Estimated by a model fitted to DFT

ML-DFT-HSE06 gives Nb on Hf's site next to Nb on Hf's site in monoclinic HfO2 (P21/c) a pair binding energy for Nb_Hf^{0} + Nb_Hf^{0} -> (Nb_Hf-Nb_Hf)^{0} (energy released on pairing) of 0.13 eV.